Machine-learning estimates, not calculations

1. Fm-3m Rh(111) on Fdd2 PtF4(010): surrogate r2SCAN+rVV10 (remark: this method failed a lab check: work of separation) work of separation (WoS) 2.52 J m⁻²
2. Fm-3m TbAs(100)/P63/mmc SrCuAs(10-10): surrogate r2SCAN+rVV10 (remark: this method failed a lab check: work of separation) work of separation (WoS) 1.24 J m⁻²
3. Fm-3m CaS(100)/F-43m AlP(100): surrogate r2SCAN+rVV10 work of separation (WoS) 1 J m⁻²
4. P6/mmm HfB2(10-11)/F-43m CuI(110): surrogate r2SCAN+rVV10 (remark: this method failed a lab check: work of separation) work of separation (WoS) 1.35 J m⁻²
5. Pm-3m Mg3NF3(100)/F-43m CdSe(110): surrogate r2SCAN+rVV10 work of separation (WoS) 0.48 J m⁻²
6. R-3m Bi(01-12) on Fm-3m CoSi2(110): surrogate r2SCAN+rVV10 work of separation (WoS) 1.35 J m⁻²
7. Pm-3m HoTl(110)/P-4m2 Si3Ge(112) [diamond structure (110)]: surrogate r2SCAN+rVV10 (remark: this method failed a lab check: work of separation) work of separation (WoS) 2.44 J m⁻²
8. I4/mmm In(110)/P-3m1 MgO2H2(0001): surrogate r2SCAN+rVV10 (remark: this method failed a lab check: work of separation) work of separation (WoS) 0.31 J m⁻²
9. Fd-3m ScNi2(111)/F-43m AlAs(111)B: surrogate r2SCAN+rVV10 (remark: this method failed a lab check: work of separation) work of separation (WoS) 2.67 J m⁻²
10. P-3m1 Sm2O2S(01-11)/Fm-3m BaO(100): surrogate r2SCAN+rVV10 work of separation (WoS) 0.88 J m⁻²
11. P4mm BaTiO3(100) on P63/mmc MnTe(10-10): surrogate r2SCAN+rVV10 work of separation (WoS) 0.53 J m⁻²
12. Cmcm Pd3S(001)/Pmmn TaNi3(010): surrogate r2SCAN+rVV10 work of separation (WoS) 4.47 J m⁻²
13. Fm-3m Au(100) on P21/c Ag2SiS3(001): surrogate r2SCAN+rVV10 (remark: this method failed a lab check: work of separation) work of separation (WoS) 1.03 J m⁻²
14. P4/mbm Nb3B2(110)/Cc Cu2GeS3(010): surrogate r2SCAN+rVV10 (remark: this method failed a lab check: work of separation) work of separation (WoS) 3.63 J m⁻²
15. P-62m TaN(10-11)/Pnma SrCO3(101): surrogate r2SCAN+rVV10 (remark: this method failed a lab check: work of separation) work of separation (WoS) 1.42 J m⁻²
16. P4/mbm Mo3B2(100)/Fm-3m PbSe(100): surrogate r2SCAN+rVV10 (remark: this method failed a lab check: work of separation) work of separation (WoS) 2.67 J m⁻²
17. P63/mmc Mg(0001)/R-3m RbLuS2(0001): surrogate r2SCAN+rVV10 (remark: this method failed a lab check: work of separation) work of separation (WoS) 0.23 J m⁻²
18. Pca21 PtGeSe(010)/P4/nmm PrOBr(001): surrogate r2SCAN+rVV10 work of separation (WoS) 0.48 J m⁻²
19. Pm-3m TbHg(100)/Pm-3m TiRu(110): surrogate r2SCAN+rVV10 work of separation (WoS) 3.27 J m⁻²
20. C2221 Y3TaO7(110)/P-3m1 Ag2BaS2(0001): surrogate r2SCAN+rVV10 work of separation (WoS) 0.76 J m⁻²
21. Pca21 Bi2MoO6(100)/R-3m NaN3(01-12): surrogate r2SCAN+rVV10 work of separation (WoS) 0.49 J m⁻²
22. F-43m YNiBi(110)/Pna21 ZnCl2(010): surrogate r2SCAN+rVV10 work of separation (WoS) 1.21 J m⁻²
23. P21/m TiS3(001)/F-43m CdSe(110): surrogate r2SCAN+rVV10 work of separation (WoS) 0.24 J m⁻²
24. I4/mmm In(101) on I4/mmm Sr2TiO4(110): surrogate r2SCAN+rVV10 (remark: this method failed a lab check: work of separation) work of separation (WoS) 0.64 J m⁻²
25. P63/mmc TaS2(0001)/R-3m Bi2Te2S(0001): surrogate r2SCAN+rVV10 (remark: this method failed a lab check: work of separation) work of separation (WoS) 0.3 J m⁻²
26. Fm-3m Pt(111)/Fm-3m ThN(100): surrogate r2SCAN+rVV10 work of separation (WoS) 4.02 J m⁻²
27. Fm-3m CaO(100)/P42/mnm MgTa2O6(100): surrogate r2SCAN+rVV10 work of separation (WoS) 0.58 J m⁻²
28. P4/mmm TiAl(101)/R-3m B6O(01-12): surrogate r2SCAN+rVV10 (remark: this method failed a lab check: work of separation) work of separation (WoS) 3.81 J m⁻²
29. P4/mmm MnIr(110)/Pm-3m VRh3(111): surrogate r2SCAN+rVV10 work of separation (WoS) 4.88 J m⁻²
30. Im-3m Cr(110)/I41/amd Sn(100): surrogate r2SCAN+rVV10 work of separation (WoS) 2.67 J m⁻²
31. Fm-3m Pt(100)/Fdd2 Y3Ge5(011): surrogate r2SCAN+rVV10 work of separation (WoS) 4.25 J m⁻²
32. P6/mmm SrAg5(11-21) on P4/mbm Ta3B2(100): surrogate r2SCAN+rVV10 work of separation (WoS) 2.46 J m⁻²